Q: What does ML-r²SCAN+rVV10 give for S/Se site exchange in monoclinic Mn$_{3}$Se$_{2}$S$_{4}$ in P2$_{1}$/c (charge: 0)?
A: The energy required to interchange two atoms on nearby lattice sites is 0.1 eV.

Q: What does ML-DFT (r2SCAN) give for melt-quenched amorphous GeAs (atomic ratio Ge:As = 22:78) (remark: a learned potential made the glass)?
A: The static relative permittivity is 16.